Predictions of a model fitted to DFT for possibly hypothetical materials (not calculations):

With ML-r2SCAN, we obtain for ordered Mg<sub>2</sub>Al<sub>0.25</sub>In<sub>0.75</sub>Ag (space group No. 5) an estimated band gap E<sub>g</sub> of 0.0 eV.
With ML-r²SCAN+rVV10, we obtain for ordered CaSnTe<sub>1.5</sub>Se<sub>0.5</sub> (space group No. 99) (remark: without LO-TO splitting) a top zone-centre optical mode of 191 cm-1.
Calculations on ordered Ge<sub>3</sub>Te<sub>1.5</sub>Se<sub>1.5</sub>As<sub>2</sub>Ir<sub>4</sub> (space group No. 2) with ML-r²SCAN+rVV10 yield an estimated band gap E<sub>g</sub> of 0.5 eV.
Calculations on the (311) Cu<sub>2</sub>La<sub>2</sub>O<sub>10</sub>Ti<sub>3</sub> surface (space group No. 64) with ML-r2SCAN yield an ionization potential of 4.9 eV.
Calculations on CrO<sub>7</sub>Ti<sub>2</sub> (space group No. 217) with ML-r²SCAN+rVV10 yield a m<sub>h</sub>* of 4 m₀.
With ML-r2SCAN, we obtain for N-terminated diamond(001) covered by RuSb an interface energy E<sub>int</sub> of 3.8 J/m^2.
Calculations on Cu<sub>3</sub>Sc<sub>2</sub>Zn (space group No. 191) with ML-r2SCAN yield a shear modulus of 44 GPa.
With ML-HSE06 + spin-orbit coupling, we obtain for the junction between InAlAs (87.5% In) and In<sub>0.6875</sub>Al<sub>0.3125</sub>As<sub>0.25</sub>P<sub>0.75</sub> on a (001) GaSb substrate (remark: this method failed a lab check) an electron barrier from In<sub>0.875</sub>Al<sub>0.125</sub>As into In<sub>0.6875</sub>Al<sub>0.3125</sub>As<sub>0.25</sub>P<sub>0.75</sub> of 0.5 eV.
Calculations on the (10-14) MnZn<sub>3</sub>Zr<sub>2</sub> surface (space group No. 166) with ML-r2SCAN yield a work function φ of 3.9 eV.
With ML-r²SCAN+rVV10, we obtain for Pb(111) on PtCoO2(11−20) (delafossite structure) (remark: this method failed a lab check) a separation work of 1.5 J/m^2.
Calculations on the (213) surface of ScSb2 (space group I41/amd) with ML-r²SCAN+rVV10 yield a specific surface energy of 0.8 J/m^2.
Calculations on Sb<sub>19</sub>In<sub>10</sub>Se<sub>71</sub> glass with ML-r²SCAN+rVV10 (remark: a learned potential made the glass) yield an energy of formation ΔE<sub>f</sub> of -0.2 eV/atom.
With ML-r²SCAN+rVV10, we obtain for TiN(001)/Al-terminated Ta<sub>2</sub>AlC(0001) (remark: this method failed a lab check) a separation work of 1.8 J/m^2.
With ML-HSE06, we obtain for Cu substituting for Ga in gallium monoarsenide (space group No. 216) (remark: further charges may be stable) an acceptor ionization energy (−/0) of 0.1 eV.
Calculations on Hf3O (space group P63/mmc) with ML-r2SCAN yield a K<sub>0</sub> of 156 GPa.
Calculations on the (112) DyNi2As2 surface (space group I4/mmm) with ML-RPBE yield an adsorption energy of OH calculated with the RPBE functional of -0.5 eV.
Calculations on InAlF6 (space group P-31c) with ML-r2SCAN yield a shear modulus of 41 GPa.
Calculations on the junction between AlAsSb (25% Sb) and Si<sub>0.625</sub>Ge<sub>0.25</sub>Sn<sub>0.125</sub> on a (001) InP substrate with ML-HSE06 + spin-orbit coupling (remark: this method failed a lab check) yield an electron barrier from AlAs<sub>0.75</sub>Sb<sub>0.25</sub> into Si<sub>0.625</sub>Ge<sub>0.25</sub>Sn<sub>0.125</sub> of -0.4 eV.
With ML-HSE06, we obtain for Al on Zn's site in ZnTa2O6 (space group P42/mnm) (remark: further charges may be stable) an ε(0/+) − E<sub>v</sub> of 4.0 eV.
Calculations on Pd<sub>4</sub>Sb<sub>4</sub>Sr<sub>3</sub> (space group No. 71) with ML-r2SCAN yield a K<sub>0</sub> of 71 GPa.
Calculations on a tetragonal AlGaAs<sub>2</sub>(100) [zincblende (110)]/tetragonal LaOF(001) junction with ML-r²SCAN+rVV10 (remark: this method failed a lab check) yield an ideal work of separation (W<sub>sep</sub>) of 1.5 J/m^2.
With ML-HSE06 + spin-orbit coupling, we obtain for the junction between InAlP (31.25% In) and InGaAs (37.5% In) on a (110) AlAs<sub>0.45</sub>P<sub>0.55</sub> substrate (remark: this method failed a lab check) a hole barrier from In<sub>0.3125</sub>Al<sub>0.6875</sub>P into In<sub>0.375</sub>Ga<sub>0.625</sub>As of -1.1 eV.
With ML-r2SCAN, we obtain for Cd<sub>3</sub>FeO<sub>12</sub>S<sub>4</sub> (space group No. 48) an electron band mass of 1.4 m₀.
With ML-r²SCAN with HSE06 band edges, we obtain for Pt2Ga3 on InGaAs2(110) (remark: this method failed a lab check) a Schottky barrier height for electrons of 0.0 eV.